Properties predicted by machine learning (not calculations).

Zr4TiCu (P4/mmm) by ML-r2SCAN meta-GGA → Drude plasma energy ħΩ_p 3.15 eV
monoclinic La₆Ni₂Pd (#14) by ML-r2SCAN meta-GGA → Drude plasma energy ħΩ_p 1.74 eV